Rough figures, taken from calculations and perturbed at random

alpha-quartz silica, (B_Si + Liᵢ) complex; approximate HSE; pair binding energy for neutral pair from neutral constituents (energy cost of separating the pair): 7.39 eV
WS2 in P63/mmc, Si migration by the interstitial mechanism, bulk 2H, charge +2; approximate HSE (remark: r2SCAN's barrier changed by -0.11 eV from the smaller supercell to the larger, so it may not be converged in the cell's size); Em in the (0 0 1) plane: 0.58 eV
ZnTe in F-43m, Be migration by the vacancy mechanism, zinc-blende, on Zn's site, paired with a vacancy of Zn, charge -2; approximate HSE; Em (3D): 1.87 eV
c-silicon, (Al_Si + Liᵢ) complex; approximate HSE; pair binding energy for Al_Si⁻ + Liᵢ⁺ -> (Al_Si-Liᵢ)⁰ (energy cost of separating the pair): 0.29 eV